Surrogate-model predictions

Within estimated r2SCAN+rVV10, Ba<sub>3</sub>P<sub>2</sub>O<sub>8</sub>(0001) on top of SrZnO<sub>2</sub>(001) is found to have a work of separation per unit area of 0.63 J/m^2.
Within estimated r2SCAN+rVV10, YIr<sub>2</sub>(100) on top of Os(10-11) is found to have a work of separation per unit area of 4.89 J/m^2.
FeCo(110) on top of PtS(110) was studied in estimated r2SCAN+rVV10 (remark: this method failed a lab check: work of separation), where its work of separation per unit area equals 2.6 J/m^2.
Within estimated r2SCAN+rVV10, Cu(100) on top of cubic SrZrO<sub>3</sub>(100) (remark: this method failed a lab check: work of separation) is found to have a work of separation per unit area of 1.39 J/m^2.
hexagonal NbN(10-10) on top of LuN(100) was studied in estimated r2SCAN+rVV10 (remark: this method failed a lab check: work of separation), where its work of separation per unit area equals 1.59 J/m^2.
SiC(110) (F-43m) on top of CaI<sub>2</sub>(0001) was studied in estimated r2SCAN+rVV10, where its work of separation per unit area equals 0.24 J/m^2.
I4/mmm Ca4P2O(001) on Pmn21 Te2SO7(010) was studied in estimated r2SCAN+rVV10, where its work of separation per unit area equals 0.32 J/m^2.
Within estimated r2SCAN+rVV10, RbLuSe<sub>2</sub>(11-20) on top of Th<sub>2</sub>N<sub>2</sub>Te(103) is found to have a work of separation per unit area of 0.75 J/m^2.